# Neural-network predictions for known or invented materials

According to ML-r2SCAN+rVV10 with HSE06 band edges, Pnma Na2S5(110) on P63/mmc MoTe2(0001) has a valence band offset ΔEv (positive if lower in MoTe2) of -0.23 eV.
According to ML-r2SCAN+rVV10 with HSE06 band edges, P-4m2 Ga2AsP(112) [zincblende (110)] on Ia-3 La2O3(110) has a valence band offset ΔEv (positive if lower in La2O3) of 2.82 eV.
According to ML-r2SCAN+rVV10 with HSE06 band edges, the WS2 (0001)/SrS (100) interface has a valence band offset ΔEv (positive if lower in SrS) of 0.00 eV.
According to ML-r2SCAN+rVV10 with HSE06 band edges, P4/nmm LaSF(001) on Fd-3m Si(100), fit 3 has a valence band offset ΔEv (positive if lower in Si) of -2.04 eV.
At the ML-r2SCAN+rVV10 with HSE06 band edges level, the ZnAl2S4 (100)/tetragonal BaTiO3 (100) interface shows a valence band offset ΔEv (positive if lower in BaTiO3) of 0.05 eV.
According to ML-r2SCAN+rVV10 with HSE06 band edges, the SrCaGe (100)/Bi2O2Se (103) interface has a valence band offset ΔEv (positive if lower in Bi2O2Se) of 1.33 eV.
According to ML-r2SCAN+rVV10 with HSE06 band edges, the LiI (111)/SrTiO3 (110) interface has a valence band offset ΔEv (positive if lower in SrTiO3) of 1.42 eV.
At the ML-r2SCAN+rVV10 with HSE06 band edges level, the Sr2Nb2O7 (010)/GdTaO4 (001) interface (remark: 4f levels left out) shows a valence band offset ΔEv (positive if lower in GdTaO4) of -0.35 eV.
According to ML-r2SCAN+rVV10 with HSE06 band edges, Cc Cu2SnS3(010) on Pn-3m Cu2O(110), fit 2 has a valence band offset ΔEv (positive if lower in Cu2O) of 0.37 eV.
According to ML-r2SCAN+rVV10 with HSE06 band edges, I4/mmm Na2HgO2(001) on P-3m1 Li2CeP2(0001) has a valence band offset ΔEv (positive if lower in Li2CeP2) of -1.45 eV.
According to ML-r2SCAN+rVV10 with HSE06 band edges, the Cu2CdSnS4 (001)/MgMoO4 (110) interface has a valence band offset ΔEv (positive if lower in MgMoO4) of 3.04 eV.
According to ML-r2SCAN+rVV10 with HSE06 band edges, the PtS2 (0001)/Y2MoO6 (100) interface has a valence band offset ΔEv (positive if lower in Y2MoO6) of 1.01 eV.